# Surrogate-model predictions (not simulated directly)

| Crystal | Symmetry | Case | Theory | Remark | Result |
|---|---|---|---|---|---|
| Pb(111)/rutile-type IrO$_{2}$(100) stack | - | - | ML-r2SCAN+rVV10 | this method failed a lab check | interfacial cleavage energy 1.92 J/m² |
| Mg2BeZnSi4As8 | I-4 | - | ML-HSE06 | - | ion-clamped dielectric constant 9.3 |
| Ga$_{2}$AsSb covered by a-Er$_{0.5}$Mg$_{0.5}$O$_{0.91}$N$_{0.23}$ | - | - | ML-r2SCAN with hybrid band edges | a learned potential made the glass; this method failed a lab check; 4f levels left out | electron tunneling barrier 1.83 eV |
| P$_{2}$O$_{5}$ (phosphorus(V) oxide) | C2/c | (111) surface plane | ML-r2SCAN | - | H adsorption energy (r2SCAN) 0.47 eV |
| Ir(111) on NaF(001) (rock salt structure) | - | - | ML-r2SCAN+rVV10 with HSE06 band edges | - | n-SBH 5.04 eV |
| monolayer PbI2 on Ru(10-11) | - | - | ML-r2SCAN+rVV10 with HSE06 band edges | this method failed a lab check | n-SBH 0.38 eV |
| P4$_{2}$/mnm MgTa$_{2}$O$_{6}$(100)/R3c LiTaO$_{3}$(11$\bar{2}$0) | - | - | ML-r2SCAN+rVV10 | this method failed a lab check | work of separation (WoS) 2.94 J/m² |
| In$_{0.3125}$Ga$_{0.6875}$As$_{0.25}$P$_{0.75}$/Al$_{0.25}$Ga$_{0.75}$As$_{0.125}$P$_{0.875}$ heterojunction on GaAs(001) | - | - | ML-HSE06 + spin-orbit coupling | this method failed a lab check | conduction band lineup (second layer measured from the first layer) -0.10 eV |
| MgNiP | Pnma | - | ML-r2SCAN, quasi-harmonic to first order | - | mean linear thermal expansion coefficient at room temperature from r2SCAN 15.4 10⁻⁶/K |
| YNi$_{4}$As | Cmmm | (310) surface plane | ML-PBEsol | - | work function 4.18 eV |
| KNa$_{2}$Sc$_{2}$TiSe$_{6}$ | C2/m | temperature: 300 | ML-r2SCAN | - | mean κ$_{lat}$ at room temperature with no phonon–isotope scattering (r2SCAN phonon BTE) 2.33 W m-1 K-1 |
| CaY$_{2}$Si$_{2}$ | P4/nmm | (100) surface plane | ML-r2SCAN | - | specific surface energy 0.98 J/m² |
| TiAuGaAl | Pmmm | vacancy-mediated Al self-diffusion, path: the easiest | ML-r2SCAN on a learned potential's paths | - | migration barrier 1.13 eV |
| TaIr$_{4}$Ge | Cm | (010) surface plane | ML-r2SCAN | - | work function 4.83 eV |
| 1L ZrS$_{2}$/TiC(100) interface | - | - | ML-r2SCAN+rVV10 with HSE06 band edges | this method failed a lab check | n-SBH 0.30 eV |
| Nb$_{3}$Pb | Cmcm | (001) surface plane | ML-r2SCAN | - | work function 4.35 eV |
| GeSeS glass (atomic ratio Ge:Se:S = 22:55:23) | - | - | ML-r2SCAN+D3 | a learned potential made the glass | formation energy per atom (ΔE$_{f}$) -0.12 eV per atom |
| Ge–Ti–Sr–O–N glass (16.2 at.% Ge, 13.7 at.% Ti, 6.1 at.% Sr, 60.1 at.% O and 3.8 at.% N) | - | - | an ML model of a learned potential | - | density 4.06 g/cm³ |
| IrPt$_{3}$P$_{4}$ | P$\bar{3}$m1 | (10$\bar{1}$3) surface plane | ML-r2SCAN | - | specific surface energy 0.76 J/m² |
| 2L-SbAsO$_{4}$ | - | - | ML-r2SCAN+rVV10 | this method failed a lab check | reversible work of separation per unit interface area 0.436 J/m² |
| In$_{2}$Al$_{4}$S$_{9}$ | Cmc2$_{1}$ | - | ML-r2SCAN+rVV10 | - | shear modulus of elasticity 21.3 GPa |
| SrHfO3/BiInO3 on LaInO3(001) | - | - | an ML model of a dielectric-dependent hybrid + spin-orbit coupling | this method failed a lab check | conduction band lineup (second layer measured from the first layer) -1.84 eV |
| Fm$\bar{3}$m GdSb(100)/R$\bar{3}$m RbLaSe$_{2}$(10$\bar{1}$4), coincidence cell 2 | - | - | ML-r2SCAN+rVV10 | this method failed a lab check | work of separation (WoS) 0.66 J/m² |
| Sr3PdAs2 | Pnma | interstitial Sn | an ML model of the study of a defect (r2SCAN+rVV10, against HSE06's band edges) | further charges may be stable | ΔE$_{f}$ of the defect at midgap under optimal growth conditions for its formation 2.78 eV |